Properties predicted by machine learning (not simulated directly).

With ML-r2SCAN+rVV10 with HSE06 band edges, we obtain for Pnma Ca2SiO4(110) on Cmc21 Ag2GeS3(100) a VBO (Ca2SiO4 − Ag2GeS3) of -1.5 eV. With ML-r2SCAN+rVV10 with HSE06 band edges, we obtain for the cubic RbI(110)/hexagonal Sr3GaN3(0001) heterointerface a VBO (RbI − Sr3GaN3) of -2.1 eV.